Rough figures, taken from calculations and perturbed at random.

If approximate r2SCAN+rVV10 with HSE06 band edges is used for InOBr on MgCl2 (remark: this method failed a lab check: barrier for holes), the resulting band offset VBM(MgCl2) − VBM(InOBr) is -1.3 eV.
For reference, the approximate HSE06 association energy (neutral pair from neutral constituents, energy released on pairing) for the Sr-Mg pair (Sr_Hf–Mg_Hf) in o-HfO2 (Pca21) (remark: the host may rearrange around Mg_Hf–Sr_Hf(0); the host may rearrange around Mg_Hf(0)) is 2.0 eV.
Using approximate HSE06, we find that the migration barrier height along [1 0 1] for Co_i migration in monoclinic HfO2 (P21/c, charge state +2, unpaired electrons: 1) (remark: If the spin changes on the way, to 3 unpaired electrons, the barrier in r2SCAN could be as low as 3.10 eV; If the spin changes on the way, to 3 unpaired electrons, the barrier in HSE06 could be as low as 2.89 eV) is 3.7 eV.
In the approximate HSE06+SOC description of Al0.5Ga0.5N/In0.1875Ga0.8125N on GaN(0001) (remark: this method failed a lab check: barrier for holes), the band offset VBM(Al0.5Ga0.5N) − VBM(In0.1875Ga0.8125N) is about -0.60 eV.
Approximate r²SCAN predicts the energy on the substitutional site in the interior of Ge relative to the main interface site for interstitial hydrogen at the interface of germanium grown on (111)-oriented silicon (1.95×10¹⁴ per cm²) to be 0.15 eV.
Property: band offset VBM(LaAl0.75Y0.25O3) − VBM(PbTiO3); system: the LaAl0.75Y0.25O3–PbTiO3 heterointerface, strained to SrTiO3 (001); approximate dielectric-dependent hybrid+SOC value: -1.2 eV.
The band offset CBM(Si0.40625Ge0.59375) − CBM(Si0.53125Ge0.46875) that approximate HSE06+SOC assigns to the Si0.53125Ge0.46875–Si0.40625Ge0.59375 heterointerface, strained to Ge (001) is about -0.1 eV.
As for Fm-3m TiN(100) on Pna21 CdP2(100) (remark: this method failed a lab check: work of separation), the interface separation energy with approximate r2SCAN+rVV10 comes out at about 0.39 J/m^2.
